Surrogate-model predictions

* Au(111) [Fm-3m] with a BaAg2(121) [Imma] overlayer: surrogate r2SCAN+rVV10 work of separation per unit area 1.9 J m⁻²
* PbCl2(001) [Pnma] with a Ta5N6(0001) [P63/mcm] overlayer: surrogate r2SCAN+rVV10 (remark: this method failed a lab check: work of separation) work of separation per unit area 1.6 J m⁻²
* CaMoO4(112) [I41/a] with a GaSe(0001) [P63/mmc] overlayer: surrogate r2SCAN+rVV10 work of separation per unit area 0.3 J m⁻²
* YPt2(111) [Fd-3m] with a Pd(100) [Fm-3m] overlayer: surrogate r2SCAN+rVV10 work of separation per unit area 4.3 J m⁻²
* GdSb(100) [Fm-3m] with a Ti3Al(10-10) [P63/mmc] overlayer: surrogate r2SCAN+rVV10 work of separation per unit area 2.6 J m⁻²
* RbTbSe2(0001) [R-3m] with an Au(111) [Fm-3m] overlayer: surrogate r2SCAN+rVV10 (remark: this method failed a lab check: work of separation) work of separation per unit area 0.5 J m⁻²
* NdS(100) [Fm-3m] with a LaRh(010) [Cmcm] overlayer: surrogate r2SCAN+rVV10 work of separation per unit area 1.5 J m⁻²
* Al(111) on top of CuAl2-structured Ta2B(101): surrogate r2SCAN+rVV10 (remark: this method has passed no lab check, and failed one on pairs that react) interface separation energy 3.7 J m⁻²